Machine-learning estimates for materials that may not exist (not calculations).

When the (001) monoclinic V4InTe11Ir2 surface in C2/m is calculated with ML-r2SCAN, the mean in-plane tensile surface stress is 0.37 N/m.
We ran ML-r2SCAN+rVV10 on YLu2Hf3Te9 in Amm2 and found that its ρ_calc is 7.90 g cm⁻³.
We ran ML-r2SCAN+rVV10 on α-MoB-type MoB(110) with a Sb(0001) overlayer (remark: this method failed a lab check) and found that its adhesion work (no more than twice the surface energy of the metal) is 0.60 J/m^2.
When tetragonal WMo2Lu2O12 in I422 is calculated with ML-r2SCAN, the electron polaron mass is 5.3 mₑ.